Learned estimates of DFT results for materials that may not exist (not first-principles results).

ML-r2SCAN meta-GGA predicts that Bi$_2$ZnSe$_4$O$_{12}$ [P2$_1$/c] has an effective mass of electrons of 1.6 m_0.

ML-r2SCAN+rVV10 predicts that BSb$_3$Se$_3$O$_{15}$ [R3] has an effective mass of electrons of 1.2 m_0.

ML-r2SCAN+rVV10 predicts that Ce2CoSe4 [Pc] has an effective mass of electrons of 12 m_0.

ML-r2SCAN+rVV10 gives In$_2$BrCl [Pmc2$_1$] an effective mass of electrons of 0.4 m_0.

ML-r2SCAN meta-GGA predicts that Zn$_2$Sr$_2$P$_3$ [C2/m] has an effective mass of electrons of 0.4 m_0.

ML-r2SCAN+U gives Mn$_2$S$_3$O$_{12}$ [C2/c] an effective mass of electrons of 5 m_0.

ML-r2SCAN+rVV10 gives NiBaB$_2$O$_5$ [P1] an effective mass of electrons of 16 m_0.

ML-r2SCAN+U predicts that BiMnGeO5 [C2/c] has an effective mass of electrons of 3 m_0.

ML-r2SCAN+rVV10 gives CsSrPSe4 [P21/m] an effective mass of electrons of 0.7 m_0.

ML-r2SCAN meta-GGA predicts that Sr$_2$GaPO$_8$H$_4$ [I$\bar{4}$] has an effective mass of electrons of 0.5 m_0.

ML-r2SCAN+U gives CrMgBO$_4$ [Pnma] an effective mass of electrons of 5 m_0.

ML-r2SCAN+rVV10 gives Bi$_9$Zn$_2$Tl$_3$Br$_6$O$_{14}$ [P$\bar{1}$] an effective mass of electrons of 0.7 m_0.